ML-r2SCAN+rVV10 gives amorphous Si22Ge6Te52S20 (remark: a learned potential made the glass) a per-atom formation energy of -0.2 eV/atom.
ML-r2SCAN+rVV10 gives Si14H15ClN2O (P21) a formation energy from the elements of -0.2 eV/atom.
ML-r²SCAN predicts that the (11-21) surface of TaPb2 (P6222) has a work function φ of 4.0 eV.
ML-RPBE gives Ta2V3Fe(0001) surface (R-3m) an adsorption energy of OH calculated with the RPBE functional of -1.8 eV.
ML-r²SCAN predicts that the (210) surface of TiTaMn2 (Fm-3m) has a specific surface energy of 2.9 J m⁻².
ML-r2SCAN, over all directions predicts that Ca4Pm4Ga3AlO16 (P-1) has a m_e* of 0.6 mₑ.
ML-r²SCAN predicts that BaSrZrAu (F-43m) has a free-carrier plasma frequency of 2.8 eV.
ML-r²SCAN predicts that N-doped Ti at 500 K has a GB segregation free energy of -0.1 eV.
ML-r2SCAN with HSE06 band edges predicts that Sc on Lu's site in Lu2O3 (Ia-3) (in the growth that favours it most) (remark: further charges may be stable) has an E_form (E_F at midgap) of 0.1 eV.
ML-r2SCAN+rVV10 gives Nb2S6I (2L) (remark: this method failed a lab check) a separation work of 0.27 J m⁻².
ML-r²SCAN predicts that a RhGe/Ga2AsP (110) stack has an interface energy E_int of 0.9 J m⁻².
ML-r²SCAN predicts that InGa5Fe6Rh2 (P4/mmm) has a formation energy from the elements of -0.2 eV/atom.
ML-r2SCAN+rVV10 with HSE06 band edges gives a Cd (0001) coating on NaCl (001) an electron Schottky barrier of 2.8 eV.
ML-r2SCAN with HSE06 band edges gives a ScPd/ZnS (001) stack (remark: this method failed a lab check) an electron Schottky barrier of 0.8 eV.
ML-r²SCAN predicts that Pt8U3Te5O32 (P-1) has an isotopically pure average lattice thermal conductivity at 300 K (r2SCAN, BTE) of 8 W m-1 K-1.
ML-r2SCAN+rVV10 gives AuZn (110) (Pm-3m) covered by TaO2 (100) (P42/mnm) (remark: this method failed a lab check) an interface separation energy of 1.0 J m⁻².
ML-r2SCAN with HSE06 band edges predicts that a ScRh3/c-BN (110) stack (remark: this method failed a lab check) has an electron Schottky barrier of 3.0 eV.
ML-HSE06 with spin–orbit coupling predicts that the Cd0.0625Mg0.9375Se0.9375Te0.0625/CdS1−xSex (x = 0.5) interface on a (001) In0.5625Al0.0625Ga0.375As substrate (remark: this method failed a lab check) has a valence-band edge of Cd0.0625Mg0.9375Se0.9375Te0.0625 above that of CdS0.5Se0.5 of -0.3 eV.
ML-r²SCAN gives Ta3Y deposited on a-SiO2 (remark: a learned potential made the glass; this method failed a lab check) an eWF of 3.3 eV.
ML-r2SCAN+rVV10 with HSE06 band edges gives Te on Ge's site in Ge4FeTe5 (R3m) (remark: further charges may be stable) a (0/+) thermodynamic transition level above the valence band edge of 0.3 eV.
ML-HSE06 with spin–orbit coupling predicts that the In0.9375Al0.0625As0.5P0.5/Al0.125Ga0.875As0.625P0.375 interface on a (110) In0.75Ga0.25P substrate (remark: this method failed a lab check) has a valence-band edge of In0.9375Al0.0625As0.5P0.5 above that of Al0.125Ga0.875As0.625P0.375 of 0.1 eV.
ML-r²SCAN gives Nb6PbSb(201) surface (Pm-3) a work function φ of 4.0 eV.
ML-RPBE gives W7Sb8Se14(0001) surface (P3) an E_ad of C using RPBE of 4.5 eV.
ML-r2SCAN+rVV10 gives NaAgSe (Pnma) an isotopically pure average lattice thermal conductivity at 300 K (r2SCAN, BTE) of 0.6 W m-1 K-1.
ML-r2SCAN+rVV10 predicts that MnSiTe3 (R-3) has a bulk modulus B_0 of 29 GPa.
ML-r2SCAN+rVV10 predicts that a neutral B-site vacancy in Ba2B3Ge (P-6m2) (B-rich regime) has a defect formation energy of 2.2 eV.
ML-r²SCAN gives Ba7In2Se6F8(001) surface (C2/m) (from the bulk band edges) a VBM depth below vacuum of 4.5 eV.
ML-r2SCAN+rVV10 predicts that a Pb (001) coating on MoO2 (010) (remark: this method failed a lab check) has a work of interfacial separation per unit area of 0.5 J m⁻².
ML-r2SCAN+rVV10 with HSE06 band edges predicts that Co(0001) on YTaO4(−111) (M′-fergusonite structure) has an electron Schottky barrier of 1.9 eV.
ML-r2SCAN with HSE06's shift gives amorphous In39Ge34Si27 oxide (remark: a learned potential made the glass; this method failed a lab check) a predicted Tauc optical gap of 3.5 eV.
ML-r2SCAN+rVV10 predicts that a dilute Co solute in Sb (R-3m) has an E_sol relative to the pure solute element of 1.6 eV.
ML-r²SCAN gives BaCa4Ta4SiS10 (P63/mmc) a formation energy from the elements of -1.7 eV/atom.